* Fm-3m Na2S(110) on Pm-3m SrTiO3(110): ML-r2SCAN+rVV10 (remark: this method failed a lab check) work of separation 0.9 J/m²